# Estimates from a network trained on simulations (not first-principles results)

We ran ML-r²SCAN on tetragonal Co$_3$Ga$_5$Sr$_6$Zn (No. 105) and found that its N(E$_F$) is 0.498 per eV per atom.
When PdCu6Al6 (Immm) is calculated with ML-r²SCAN, the second-order elastic constant C$_{33}$ is 241 GPa.
When Rb3KBa2Cu2 (P3m1) is calculated with ML-r²SCAN, the unscreened plasma energy of the conduction electrons is 1.99 eV.
We ran ML-HSE06+SOC on the In$_{0.25}$Al$_{0.5625}$Ga$_{0.1875}$As/In$_{0.1875}$Ga$_{0.8125}$As$_{0.6875}$P$_{0.3125}$ heterojunction (substrate: GaAs(001)) and found that its predicted band gap of In$_{0.1875}$Ga$_{0.8125}$As$_{0.6875}$P$_{0.3125}$ is 1.38 eV.
When rhombohedral CuSe$_2$Ti (No. 166) is calculated with ML-r²SCAN, the density of states at the Fermi level is 0.363 per eV per atom.
We ran ML-r²SCAN on tetragonal LiOs$_4$Ta$_3$ (No. 123) and found that its v$_F$,rms is 5.67 ×10⁵ m/s.
When cubic Ba$_2$HgO$_6$Ta (No. 225) is calculated with ML-r²SCAN, the predicted fundamental gap including spin–orbit effects is 0.00 eV.
We ran ML-r²SCAN on La2IrAuC (P4/mmm) and found that its unscreened plasma energy of the conduction electrons is 4.47 eV.
We ran ML-HSE06 on InGeHI2Cl3 (P21) and found that its predicted E$_g$ (direct) is 2.98 eV.
When tetragonal CuF$_2$La$_2$Sb$_2$ (No. 139) is calculated with ML-r²SCAN, the ε″ (interband, 5 eV) is 6.67.
We ran ML-r2SCAN+U shifted to the HSE06 gap on orthorhombic CaMnO$_4$Sn (No. 26) and found that its refractive index at 589 nm is 2.00.
When monoclinic RbSbSe$_3$ (No. 4) is calculated with ML-r2SCAN+rVV10 shifted to the HSE06 gap, the optical absorption edge at 1 μm⁻¹ (direct transitions only) is 2.00 eV.
When rhombohedral CdO$_3$Ti (No. 161) is calculated with ML-r²SCAN, the magnitude of the piezoelectric charge constant under hydrostatic pressure is 17.36 pC/N.
When Y5Au4Cu (P4/mmm) is calculated with ML-r²SCAN, the absorption cross section per particle volume (C$_{abs}$/V) for a small sphere immersed in water, 400 to 700 nm is 31.4 μm²/μm³.
We ran ML-r²SCAN on SrInGaS4 (Cc) (at 300 K) and found that its phonon frequency below which 50% of the heat is carried is 33.3 cm^-1.
When CsEuAsO3 (P21/c) (at 300 K) is calculated with ML-r2SCAN+rVV10, the phonon frequency below which 50% of the heat is carried is 30.5 cm^-1.
When Tl3MoFeO6 (C2, monoclinic) is calculated with ML-r2SCAN+U, the splitting between the lowest CB and the next like-spin CB is 0.02 eV.
We ran ML-r²SCAN on trigonal Nb$_4$O$_{15}$Sr$_5$ (No. 165) and found that its effective longitudinal optical phonon frequency is 65.7 meV.
When the (001) surface of C13H16O2 (P-1) is calculated with ML-r²SCAN, the predicted electronic band gap of the surface is 3.29 eV.
When hexagonal U$_2$Zr (No. 191) is calculated with ML-r²SCAN, the Debye velocity is 2.70 km s⁻¹.
When orthorhombic Be$_3$GeMgN$_4$ (No. 52) is calculated with ML-r2SCAN+SOC, the conduction band spin splitting parameter α$_c$ is 0.0000 eV Å.
We ran ML-r2SCAN+rVV10 on monoclinic Br$_{43}$Cd$_7$Cu$_{14}$GaGeTl$_{14}$ (No. 12) and found that its hole DOS mass m$_{dh}$ is 5.5 m_0.
We ran ML-r2SCAN+rVV10 on rhombohedral P$_2$Se$_6$Te (No. 146) and found that its vibrational Helmholtz energy A$_{vib}$ at 100 K is 24.7 meV per atom.
When hexagonal InRhYb (No. 189) is calculated with ML-r²SCAN (remark: probably metallic, and in good metals electrons carry most of the heat), the minimal lattice thermal conductivity (k$_{min}$) is 0.509 W/mK.
When tetragonal BiCaCu$_2$ (No. 123) is calculated with ML-r²SCAN, the reflectivity at 550 nm is 55.3 %.
We ran ML-r2SCAN+rVV10 on In3As2P (Cmc21) and found that its hole effective mass along c is 0.64 m_0.
When monoclinic Cs$_2$NpPu$_2$Te$_6$ (No. 12) is calculated with ML-r2SCAN+rVV10, the splitting between the lowest CB and the next like-spin CB is 0.01 eV.
We ran ML-r²SCAN on tetragonal Mo$_5$Si$_3$ (No. 140) and found that its Debye temperature θ$_D$ from the average phonon frequency is 475 K.
When Sc3Zr4Ir4Ag3Sn3Te4 (C2) is calculated with ML-r²SCAN, the net spin moment is 0.000 Bohr magnetons per atom.
When monoclinic Ba$_2$Ge$_3$O$_8$ (No. 12) is calculated with ML-r²SCAN, the normal-incidence reflectance below the band gap is 0.093.
We ran ML-r²SCAN on trigonal Co$_2$PtRh (No. 156) and found that its saturation magnetic polarisation J$_s$ is 1.105 T.
When rhombohedral As$_3$RaS$_{10}$Se$_2$Th$_{12}$ (No. 166) is calculated with ML-r2SCAN+rVV10, the real dielectric function ε$_1$(633 nm) is -0.9.